These calculated values have been blurred a little, so none is exact.

Turning to S dissolved in Ag at 500 K, the approximate r²SCAN segregation energy at the deepest site amounts to about -0.72 eV.
Evaluating the segregation energy (from the interior of GaAs) for B replacing Al or Ga at the interface of Al₀.₂₅Ga₀.₇₅As grown on GaAs(001) (sheet concentration of 0.78×10¹⁴ atoms/cm²) with approximate r²SCAN gives about -0.03 eV.
For a Σ19(116) grain boundary in Mo with C in hole 1, approximate r²SCAN gives the segregation energy per defect as -2.46 eV.
For Sn migration by the interstitial mechanism in GaN (P63mc, wurtzite, charge +4) (remark: In r2SCAN a form with the displaced host atom further from the guest, or the host further rearranged, lies up to 0.5 eV below the lowest compact form), the migration barrier (within the (0 0 1) plane) expected from approximate r²SCAN is about 1.97 eV.
The approximate HSE06 with spin–orbit coupling prediction for the segregation energy from the bulk of the aluminum dopant occupying germanium site 3 in atomic plane 1, surrounded by 2 Ti, 1 Ge and 2 Si atoms, in sample 3 of the interface between Si₀.₅Ge₀.₅ and amorphous Ti₀.₃₃(Si,Ge)0.67 is about -0.67 eV.
Applied to a pair made of an Al substitutional on Si and a C substitutional on O in alpha-quartz SiO₂ (P3₂21) (remark: Al_Si–C_O(+3) may not be converged), approximate PBE0 gives the transition level above valence band (+3/+1) as about 2.02 eV.
Estimated work of separation for Co₂MnSi (110) [Fm3̄m] on Bi₂Al₄O₉ (010) [Pbam] (remark: this method failed a lab check: work of separation) (approximate r²SCAN+rVV10): 0.15 J/m².
The valence offset (film less substrate) that approximate r²SCAN+rVV10 with HSE06 band edges assigns to Pb₂ZrTiO₆ (110) [I4mm] [perovskite (100)] on top of MgS (100) [Fm3̄m] is about -1.10 eV.
For the lowest energy found relative to the nearest pair (charge 0, 4.52 Å apart) of a pair made of a substitutional Ga dopant and a substitutional Sb dopant in diamond cubic Si, approximate r²SCAN yields 0.30 eV.
Approximate HSE | Mg replacing Ga or In at the interface of In₀.₂₅Ga₀.₇₅N grown on GaN(0001) (sheet concentration of 2.85×10¹⁴ atoms/cm²) | segregation energy (from the interior of GaN) | -0.07 eV
Approximate r²SCAN predicts the free energy of segregation to grain boundaries for Ti in Cu at 900 K to be about -0.32 eV.
Our approximate r²SCAN+rVV10 estimate of the unrelaxed work of separation for 1L PtS₂ in contact with Ru (112̄0) (remark: the sheet didn't stay whole) is 5.85 J/m².
For reference, the approximate r²SCAN transition level above valence band (+1/-1) for a pair made of a native C interstitial and interstitial N in 4H-SiC is 2.18 eV.
Next is the HfSe₃/WTeSe vdW heterojunction (remark: this method failed a lab check: barrier for holes), where approximate r²SCAN+rVV10 with HSE06 band edges puts the hole barrier from the lower sheet into the upper at 0.5 eV.
Applied to a pair made of a La substitutional on Hf and a N substitutional on O in monoclinic HfO₂ (remark: La_Hf–N_O(+5) may not be converged; La_Hf–N_O(+4) may not be converged; the host may rearrange around La_Hf–N_O(+4)), approximate HSE gives the transition level below conduction band (+5/+4) as 5.8 eV.
Using approximate r²SCAN (VASP, relaxed, force limit: 0.01, spin orbit: False), we find that the shift of the electron barrier for the Sn_Si defect at film site 2 of Si/a-Ti₀.₅₀Si₀.₅₀ interface sample 4 (coordination environment: 5 Ti, 2 Si) is 0.08 eV.
